Approximate values from a learned model for possibly hypothetical materials (not calculations).

When MgSrBa₂Te₂S₃ (P3̄1m, No. 162) is calculated with ML-r2SCAN+rVV10, the predicted energy band gap is 0.16 eV.